Rough figures, taken from calculations and perturbed at random

| Compound | Symmetry | System | Method | Remark | Result |
|---|---|---|---|---|---|
| hafnon, HfSiO4 | - | complex of Si on the Hf sublattice and a vacancy on the Hf sublattice at nearest-neighbour separation | approximate HSE06 | - | binding energy associated with Si_Hf(0) + v_Hf(-1) → Si_Hf–v_Hf(-1) 2.69 eV |
| litharge-type SnO | - | N on O's site next to a vacancy of Sn | approximate HSE06 | - | energy lowering upon pairing, N_O(-1) + v_Sn(-2) + 2 h⁺ → N_O–v_Sn(-1) -0.9 eV |
| W | - | H(i), bcc | approximate r2SCAN | - | diffusion barrier (in all three dimensions) 0.15 eV |
| bixbyite Sc2O3 | - | As_i in the -1 charge state | approximate r2SCAN | - | migration energy (in all three dimensions) 1.2 eV |
| cubic Y2O3 | - | single Zr atom replacing Y next to F on the O sublattice | approximate HSE06 | - | binding energy with pair and constituents neutral 0.53 eV |
| diamond-cubic Ge | Fd-3m | nearest-neighbor pair of a H atom at an interstitial site and P in place of one Ge atom | approximate HSE06 | - | neutral-state association energy 0.81 eV |
| β-Ga2O3 | - | nearest-neighbor pair of a zinc atom occupying a gallium site and carbon at an oxygen site | approximate HSE06 | the host may rearrange around C_O–Zn_Ga(+5); C_O–Zn_Ga(+5) may not be converged | binding energy associated with C_O(+4) + Zn_Ga(+1) → C_O–Zn_Ga(+5) 4.19 eV |
| SiO2 | P3221 | carbon hopping via vacancies, α-quartz, on O's site, paired with a vacancy of O, charge 0, unpaired electrons: 2 | approximate r2SCAN | The r2SCAN search in the smaller supercell gave a path whose top lies 0.2 eV above this path's highest saddle in that same cell | rate-limiting migration barrier (in all three dimensions) 4.19 eV |
| 4H-SiC | - | P substituting for Si and the Si monovacancy side by side | approximate HSE06 | P_Si–v_Si can rearrange into a lower defect | 0/-1 level, VBM-referenced 1.87 eV |
| o-HfO2 | Pca21 | fluorine in place of one oxygen atom paired with substitutional nitrogen on the oxygen sublattice | approximate HSE06 | the host may rearrange around F_O–N_O(+6); F_O–N_O(+6) may not be converged; F_O–N_O(+5) may not be converged | E(+6/+5) − E_VBM 0.81 eV |
| CuAu-I ordered InGaAs2 | P-4m2 | S on As's site next to a vacancy of Ga, an ordered alloy | approximate HSE06 | S_As–v_Ga(0) may not be converged; v_Ga can rearrange into a lower defect | E_B (neutral) 1.36 eV |
| zinc-blende InP | - | substitutional C on the P site adjacent to one Cd atom in place of a host In atom | approximate HSE06 | C_P–Cd_In can rearrange into a lower defect | association energy for C_P(-1) + Cd_In(-1) → C_P–Cd_In(-2) -0.55 eV |
| BAs | - | vacancy-assisted Zn on B sites (with V_B) [-4], zinc-blende | approximate r2SCAN | The guest and the vacancy have formal charges of one sign, so they may repel, and be kept together only by the definition; In r2SCAN a form with the empty site further from the guest, or the host further rearranged, lies up to 0.2 eV below the lowest compact form; The r2SCAN search in 216 sites also met a path whose top is at only about 3.1 eV | hopping barrier for long-range diffusion (in all three dimensions) 3.56 eV |
| wurtzite AlN | - | Be at a site normally held by Al in the first coordination shell of substitutional Y on the Al site | approximate HSE06 | - | pair binding energy for a Fermi level at the conduction band's bottom 0.22 eV |
| monoclinic ZrO2 | P21/c | Nb at a Zr site next to an O atom at an interstitial site | approximate HSE06 | - | stabilization energy of the pair in Nb_Zr(+1) + O_i(-2) → Nb_Zr–O_i(-1) 0.34 eV |
| HfZrO4 | Pc | N on O's site next to Y on Zr's site, an ordered alloy | approximate HSE06 | the host may rearrange around N_O–Y_Zr(+6); N_O–Y_Zr(+6) may not be converged; the host may rearrange around N_O(+5); N_O(+5) may not be converged; the host may rearrange around Y_Zr(+1) | stabilization energy of the pair in N_O(+5) + Y_Zr(+1) → N_O–Y_Zr(+6) 0.8 eV |